According to ML-HSE06 on a learned potential's paths, V_Zn migration in O4 Ti1 Zn2 in Imma (ion charge: 2, path: the easiest) has an E_mig of 0.26 eV.

At the ML-DFT (r2SCAN) level, Ru1 Sb6 Y3 (0001) in R-3m shows an E_vac − EF of 4.80 eV.

According to ML-DFT (r2SCAN), Sn3V on amorphous HfO2 (remark: a learned potential made the glass) has an unrelaxed interfacial separation energy per unit area of 0.62 J/m2.

According to ML-DFT (r2SCAN), LaNi3 on CdTe(110) has an interfacial energy per unit area (γ_int) of -0.80 J/m2.

At the ML-DFT (r2SCAN) level, In3Os deposited on a-SiO2 (remark: a learned potential made the glass) shows an unrelaxed interfacial separation energy per unit area of 0.09 J/m2.

According to ML-r2SCAN+rVV10 with HSE06 band edges, the vanadium aluminum carbide (10-10)/Ag5SbS4(010) interface (remark: this method failed a lab check) has a Schottky barrier Φn of 0.56 eV.

At the ML-DFT (r2SCAN) level, B9 Mo2 P16 Sc15 Si9 in I4mm shows a shear modulus G of 100 GPa.

According to ML-DFT (r2SCAN), the iridium monosilicide/zinc selenide (110) contact has an interfacial energy per unit area (γ_int) of 1.71 J/m2.

At the ML-RPBE level, the (001) surface of ZrZnAs2 in Pmmn shows an E_ads(H) from RPBE of 0.12 eV.

According to an ML model of a learned potential, amorphous Al61Se33Ti6 oxide has a density of 3.33 g/cc.

According to ML-r2SCAN with HSE06 band edges, F_Se in Sc1 Se2 in C2/m (in the growth regime where the defect forms most readily) (remark: further charges may be stable) has a formation energy (EF = Eg/2) of 1.15 eV.

According to ML-hybrid DFT (HSE06), As1 K1 O3 in Fd-3m has a predicted energy gap of 2.28 eV.

According to ML-r2SCAN+rVV10, Fe1 Rh2 S4 in P-3m1 has an incompressibility of 75 GPa.

According to ML-r2SCAN+rVV10, hexagonal carbon(0001)/SrGd2O4(001) (remark: this method failed a lab check) has a work of interfacial separation of 0.38 J/m2.

At the ML-r2SCAN with HSE06 band edges level, the Cr3Ga/α-Ga2O3(0001) contact (remark: this method failed a lab check) shows a Schottky barrier Φn of 1.01 eV.

According to ML-r2SCAN+rVV10, glassy Al–Ta–Si–Se (39 at.% Al, 9 at.% Ta, 24 at.% Si and 28 at.% Se) (remark: a learned potential made the glass) has a Young's modulus of 73 GPa.